Estimates for ideal, clean interfaces

Q: What does estimated r2SCAN+rVV10 give for K(100) [Im3̄m]/V₃Si(100) [Pm3̄n]?
A: The work of separation (WoS) is 0.91 J/m2.

Task: estimate the estimated r2SCAN+rVV10 result for RuAl(110) on CaTiO3(100) (orthorhombic perovskite structure) (remark: this method failed a lab check: a work of adhesion's change between two substrates).
Answer: interfacial cleavage energy 1.5 J/m2

Q: What does estimated r2SCAN+rVV10 give for ZrSi(001) [Cmcm]/ZnTe(110) [F4̄3m] (remark: this method failed a lab check: work of separation)?
A: The work of separation (WoS) is 1.05 J/m2.

Q: What does estimated r2SCAN+rVV10 give for ZrN(100) [Fm3̄m]/HoMg(100) [Pm3̄m]?
A: The work of separation (WoS) is 2.13 J/m2.

Task: estimate the estimated r2SCAN+rVV10 result for HfSi₂(010) [Cmcm]/W₂C(101) [Pbcn].
Answer: work of separation (WoS) 4.89 J/m2

Task: estimate the estimated r2SCAN+rVV10 result for the WSi₂(110)/Bi(0001) interface (remark: this method has passed no lab check, and failed one on pairs that react).
Answer: interfacial cleavage energy 1.2 J/m2

Task: estimate the estimated r2SCAN+rVV10 result for Zr(101̄0) [P6₃/mmc]/ZrS₂(0001) [P3̄m1] (remark: this method failed a lab check: work of separation).
Answer: work of separation (WoS) 2.36 J/m2

Q: What does estimated r2SCAN+rVV10 give for NbRh₃(100) [Pm3̄m]/V₃Sn(100) [Pm3̄n]?
A: The work of separation (WoS) is 4.81 J/m2.

Q: What does estimated r2SCAN+rVV10 give for Cmc21 Ca3Ti2O7(110) on P63mc AlN(11-20)?
A: The work of separation (WoS) is 2.17 J/m2.

Task: estimate the estimated r2SCAN+rVV10 result for YbHg(100) [Pm3̄m]/Rh(111) [Fm3̄m].
Answer: work of separation (WoS) 3.48 J/m2

Task: estimate the estimated r2SCAN+rVV10 result for I-4 Cu2ZnSnS4(100) on Pnma BaI2(100).
Answer: work of separation (WoS) 0.81 J/m2

Task: estimate the estimated r2SCAN+rVV10 result for MgPd(111) [Pm3̄m]/Ti₃Al(0001) [P6₃/mmc].
Answer: work of separation (WoS) 3.41 J/m2